A fitted model's guesses for known or invented materials (not simulated directly)

With ML-r2SCAN meta-GGA, we obtain for Ni5Ge2Si in I4/mmm an elastic shear modulus of 58 GPa. Calculations on Ba4GeBr3 in P2/c with ML-r2SCAN+rVV10 yield an elastic shear modulus of 14.1 GPa.